# Properties predicted by machine learning for real and hypothetical materials

crystal	space group	system	theory	result
Cs$_2$AlOHF$_5$	C2/m, monoclinic	(11$\bar{1}$) surface	an ML model of the study of adsorption in HSE06 (starting from r²SCAN+rVV10's structures)	adsorption energy E$_{ads}$ of CO calculated with the HSE06 hybrid functional -0.2 eV
Cs3YBi2S6	C2/m	(001) surface	ML-RPBE	ΔE$_{ads}$(CO) at the RPBE level -0.2 eV
InSbS	P2$_1$/m, monoclinic	(100) surface	ML-RPBE	RPBE adsorption energy of C 4.7 eV
Ba2CaSbO6	R-3	(4-3-11) surface	ML-RPBE	RPBE adsorption energy of H -2.2 eV